Estimates, from a fitted model

# ML-estimated formation enthalpy [eV per atom]; ML-estimated thermal conductivity [W/m·K]; ML-estimated polycrystalline bulk modulus [GPa]; ML-estimated elastic modulus [GPa]; ML-estimated rigidity modulus [GPa]
Rb3LiMnO4 is -1.8 1.23 43.2 45.0 17
RbCoO [I4/mmm] is -1.1 2.96 32.9 38.8 15
CsKF2 is -2.9 1.23 28.5 35.0 13
Sn21Pt8 is -0.42 21.1 106 110 40
IrMg is -0.31 102 156 187 75
CsAuI4 is -0.66 0.439 11.3 14.5 5.5
LiSrO2 is -2.4 3.59 81 111 45
RbNaAuF5 is -2.1 0.96 23.5 31.1 12
Ti2GaNi is -0.47 14.3 137 153 57
BaSnCl6 is -1.8 0.92 18.9 24.6 10
Cr3Sb [I-4] is -0.06 5.9 110 163 64
MoSn8 is -0.05 9.5 61 67 25
CeCs2 is 0.07 3.20 3.94 4.81 1.9
VS0.943Se0.1 is -1.1 4.56 114 171 71
Mo1.8Ta0.2As3 is -0.35 5.6 157 216 90
Li2Cu is -0.01 91 28.4 26.3 11
TiNa2Br6 is -1.6 0.71 14.1 16.8 6.4
Fe2CoCl3O3 is -1.3 5.1 37.5 53 21
B6F4S4 is -1.2 4.15 12.9 21.6 9
Rb2LuNaCl6 is -2.4 0.99 21.9 28.6 12
Na3Eu4Mg2Al3H24 is -0.40 3.24 36.2 67 28
GdPt5 is -0.58 25.7 195 219 80
K2La [P6_3/mmc] is 0.09 16.1 6.6 6.7 2.7
Ni0.38Cu0.62O [P63mc] is -1.0 6.8 129 142 53